interface of In0.1875Al0.0625Ga0.75As with GaAs on a (001) GaAs0.3125Sb0.6875 substrate by ML-HSE06 + SOC (remark: this method failed a lab check) → hole barrier from the first layer into the second -0.09 eV
interface of GaAs with InxGa1−xP (x = 0.6875) on a (001) In0.25Al0.75As substrate by ML-HSE06 + SOC (remark: this method failed a lab check) → hole barrier from the first layer into the second 0.49 eV
amorphous silver-tin-germanium-sulfur (15 at.% Ag, 11 at.% Sn, 29 at.% Ge and 45 at.% S) by ML-r²SCAN+rVV10 (remark: a learned potential made the glass) → density 4.64 g/cm³
MoAlSeO4F5 (P-1), T = 300 K by ML-r²SCAN+U → isotopically pure lattice thermal conductivity 2.40 W/(m K)
Rh3Hf5 (P4/mmm) by ML-DFT (r2SCAN) → estimated band gap 0.00 eV
monolayer Bi2Te3 on Cr(110) by ML-r²SCAN+rVV10 → unrelaxed work of separation 3.39 J/m²
W2UNa2O10 (P-1) by ML-DFT (r2SCAN) → shear modulus 28.3 GPa
Ba4BiO10B3 (Cm), vacant Ba site (Va_Ba), in the growth regime where the defect forms most readily by ML-r²SCAN with HSE06 band edges (remark: further charges may be stable) → formation energy with Fermi level in mid gap 0.54 eV